# A fitted model's guesses for materials that may not exist

[ML-HSE] Zn2MgWO6 (P21/c) (remark: without LO-TO splitting): maximum zone-center phonon frequency (no LO-TO splitting) = 858 cm⁻¹